Properties predicted by machine learning for real and hypothetical materials:

crystal	method	valence band offset (NaI relative to ScAlN2) [eV]
Fm-3m NaI(100) on Pmc21 ScAlN2(010) [wurtzite (10-10)]	ML-r²SCAN+rVV10 with HSE06 band edges	-1.4